# A fitted model's guesses for materials that may not exist (not simulated directly)

We ran ML-r²SCAN on monoclinic B₂KO₆Sb (No. 9) and found that its electronic permittivity is 2.8. We ran an ML model of a dielectric-dependent hybrid+SOC on SrZrO3/BaSn0.75Ge0.25O3 on KNbO3(001) (remark: this method failed a lab check) and found that its electron barrier from the first layer into the second is -3.1 eV. We ran ML-r2SCAN+rVV10 on BAl3N4 (Pmn21) and found that its shear modulus is 160 GPa. We ran ML-r²SCAN on Ru₃Mg on top of a-Al₂O₃ (remark: a learned potential made the glass) and found that its unrelaxed work of separation is 2.0 J/m². We ran ML-r²SCAN on F-doped Al at 750 K and found that its free energy of segregation to grain boundaries is -0.7 eV. When the orthorhombic S₂Sc₄Zn (1 0 0) surface (No. 63) is calculated with ML-r²SCAN, the work function is 3.2 eV. When crystalline VN on top of a-ZrO₂ is calculated with ML-r²SCAN (remark: a learned potential made the glass), the unrelaxed work of separation is 2.0 J/m². When Ru(0001)/ThO₂(111) is calculated with ML-r2SCAN+rVV10 with HSE06 band edges, the electron barrier is 2.5 eV. When monoclinic BaMgMn₃S₅Sc₂Se₃ (No. 14) is calculated with ML-HSE06+D3, the static permittivity is 17. We ran ML-r2SCAN with HSE06's shift on amorphous Hf75Al21Ta4 oxynitride with 69% N (remark: a learned potential made the glass; this method failed a lab check) and found that its estimated Tauc gap is 3.1 eV. When the orthorhombic Ba₂O₃Zn (1 0 2) surface (No. 70) (from the bulk band edges) is calculated with ML-HSE, the ionization energy is 4.3 eV. When the interface of KTaO₃ with LaScO₃, strained to KTa₀.₅Sb₀.₅O₃ (001) is calculated with an ML model of a dielectric-dependent hybrid+SOC (remark: this method failed a lab check), the electron barrier from the first layer into the second is 2.5 eV.